Estimated by a model fitted to DFT

Task: estimate the surrogate r2SCAN+rVV10 result for Fm-3m DyH2 (110) on top of Pm-3m CoGa (110).
Answer: work of separation W_sep 2.01 J/m2

Q: What does surrogate r2SCAN+rVV10 give for TiN(001) on YVO4(110) (zircon structure) (remark: this method failed a lab check: a work of adhesion's change between two substrates)?
A: The work of separation W_sep is 1.01 J/m2.

Task: estimate the surrogate r2SCAN+rVV10 result for Fm-3m PbSe (110) on top of C2/m BaBiO3 (010).
Answer: work of separation W_sep 0.76 J/m2

Q: What does surrogate r2SCAN+rVV10 give for I4/mcm Mo5Ge3 (101) on top of Pm-3m CuAu3 (111)?
A: The work of separation W_sep is 2.75 J/m2.

Q: What does surrogate r2SCAN+rVV10 give for P63/mmc Ti2GaC (10-10) on top of Pnma BaH2 (011) (remark: this method failed a lab check: work of separation)?
A: The work of separation W_sep is 0.99 J/m2.

Q: What does surrogate r2SCAN+rVV10 give for Ba(110) on B-ended YB2(0001) (aluminium diboride structure) (remark: this method has passed no lab check, and failed one on pairs that react)?
A: The work of separation W_sep is 3.22 J/m2.

Q: What does surrogate r2SCAN+rVV10 give for Pa-3 MgSe2 (110) on top of F-43m YNiSb (110)?
A: The work of separation W_sep is 1.89 J/m2.

Task: estimate the surrogate r2SCAN+rVV10 result for Os(0001) on ScPO4(100) (zircon structure) (remark: this method failed a lab check: a work of adhesion's change between two substrates).
Answer: work of separation W_sep 0.72 J/m2

Task: estimate the surrogate r2SCAN+rVV10 result for the Pd (001)/ZrO2 (100) (polar orthorhombic hafnia type) interface (remark: this method failed a lab check: a work of adhesion's change between two substrates).
Answer: work of separation W_sep 1.35 J/m2

Q: What does surrogate r2SCAN+rVV10 give for C2/m Nb6C5 (021) on top of C2/m TaAs2 (20-1)?
A: The work of separation W_sep is 2.56 J/m2.

Task: estimate the surrogate r2SCAN+rVV10 result for Imm2 Cu2SnTe3 (101) on top of Fm-3m Pt (111).
Answer: work of separation W_sep 2.27 J/m2

Task: estimate the surrogate r2SCAN+rVV10 result for Cmcm ScSi (001) on top of C2/c ZrMo2O8 (20-1) (remark: this method failed a lab check: work of separation).
Answer: work of separation W_sep 2 J/m2

Q: What does surrogate r2SCAN+rVV10 give for Cmcm ZrSi(111) on Pna21 ZnSiN2(010) (remark: this method failed a lab check: work of separation)?
A: The work of separation W_sep is 1.94 J/m2.

Task: estimate the surrogate r2SCAN+rVV10 result for P63/mcm Zr5Ge3 (0001) on top of Fm-3m Au (111).
Answer: work of separation W_sep 3.38 J/m2

Q: What does surrogate r2SCAN+rVV10 give for P63/mmc Ti (10-10) on top of I41/a BaWO4 (001) (remark: this method failed a lab check: work of separation)?
A: The work of separation W_sep is 1.84 J/m2.

Q: What does surrogate r2SCAN+rVV10 give for P-6m2 NbN (10-12) on top of Fm-3m Al (111)?
A: The work of separation W_sep is 3.38 J/m2.

Q: What does surrogate r2SCAN+rVV10 give for P6/mmm ZrB2 (10-11) on top of Pnma Ir2Si (010)?
A: The work of separation W_sep is 4.23 J/m2.

Q: What does surrogate r2SCAN+rVV10 give for Pm-3m MgAg (100) on top of I4/mcm Ir3Si (001)?
A: The work of separation W_sep is 3.49 J/m2.

Task: estimate the surrogate r2SCAN+rVV10 result for I4/m Zr5Te4 (100) on top of I-42d CuInS2 (110) (remark: this method failed a lab check: work of separation).
Answer: work of separation W_sep 1.05 J/m2

Q: What does surrogate r2SCAN+rVV10 give for Pmmn RuB2 (110) on top of Pm-3n V3Ge (110)?
A: The work of separation W_sep is 5.37 J/m2.

Task: estimate the surrogate r2SCAN+rVV10 result for the CoAl (110)/Hf-terminated orthorhombic perovskite-structured SrHfO3 (010) interface (remark: this method failed a lab check: a work of adhesion's change between two substrates).
Answer: work of separation W_sep 1.3 J/m2

Q: What does surrogate r2SCAN+rVV10 give for Pm-3m NiAl (110) on top of Pm-3m Ti3AlC (100)?
A: The work of separation W_sep is 3.13 J/m2.

Q: What does surrogate r2SCAN+rVV10 give for I41md TaAs(103) on Cmcm VB(010)?
A: The work of separation W_sep is 3.66 J/m2.

Q: What does surrogate r2SCAN+rVV10 give for the Sb (0001)/HfO2 (001) (tetragonal zirconia type) interface (remark: this method failed a lab check: a work of adhesion's change between two substrates)?
A: The work of separation W_sep is 0.33 J/m2.